Estimated by a model fitted to DFT

| compound | theory | remark | W_sep [J/m²] |
|---|---|---|---|
| I4/mcm Hf2Ge (112) covered by Pm-3m ThTe (111) | surrogate r²SCAN+rVV10 | - | 3.2 |
| R-3c InF3 (0001) covered by P6_3/mmc K3Sb (0001) | surrogate r²SCAN+rVV10 | - | 1.1 |
| Fm-3m LaH2(110) on Fm-3m VN(100) | surrogate r²SCAN+rVV10 | - | 1.6 |
| P6_3/mmc Ti (0001) covered by P6_3/mmc NiSb (10-10) | surrogate r²SCAN+rVV10 | - | 3.1 |
| P4/nmm LaOF (101) covered by P4_2/mnm IrO2 (101) | surrogate r²SCAN+rVV10 | this method failed a lab check: work of separation | 1.5 |
| P6_3/mmc Pm (0001) covered by Pm-3m HoTl (100) | surrogate r²SCAN+rVV10 | - | 2.3 |
| R-3m PtCoO2 (01-12) covered by I4/mmm Hf3Te2 (001) | surrogate r²SCAN+rVV10 | - | 0.6 |
| Pnma PdSi (111) covered by Pnma PdGe (101) | surrogate r²SCAN+rVV10 | - | 2.3 |
| P6_3mc GaN (0001)B covered by R-3m SrSn2As2 (0001) | surrogate r²SCAN+rVV10 | this method failed a lab check: work of separation | 1 |
| Im-3m Mo(110) on Pnma CaZrO3(100) | surrogate r²SCAN+rVV10 | this method failed a lab check: work of separation | 2.1 |
| P6_3/mmc BaNiO3 (10-10) covered by F-43m BeS (110) | surrogate r²SCAN+rVV10 | - | 0.5 |
| R-3m NaYS2 (10-14) covered by Ibam SiSe2 (110) | surrogate r²SCAN+rVV10 | - | 0.2 |